Estimates, from a fitted model

For each compound: ML-estimated Debye temperature [K]; ML-estimated highest phonon frequency [cm-1]; ML-estimated fusion temperature [K]; ML-estimated linear thermal expansion coefficient [×10⁻⁶ K⁻¹]
LaCaBaSbO6 = 426, 728, 2254, 9.3
GeSb = 218, 214, 716, 17.1
Rh3C = 381, 559, 1648, 8.1
Pt0.94Re0.06 = 230, 198, 1864, 8.6
LaPbGd = 176, 136, 1768, 12.0
CeAuKTe3 = 141, 180, 1201, 22.1
VAgSb2Te6 (No. 5) = 135, 239, 790, 18.2
ErSn0.85Ge1.15 (No. 63) = 261, 220, 1381, 14.0
Ba0.94Sr0.06Pb3 = 130, 124, 1020, 20.8
Cs3Ag8Se6 = 143, 176, 1005, 29.7
NiP0.8As0.2S3 (No. 12) = 251, 596, 1028, 13.8
Au0.18Pd0.82Te2 = 206, 185, 984, 13.9
NbRhSr4O8 = 435, 729, 2061, 11.3
ZnCd2As2 = 201, 211, 1026, 15.4
SrFe4Bi12 = 157, 168, 804, 18.2
Li0.3PS0.4Te1.6 = 152, 526, 628, 20.6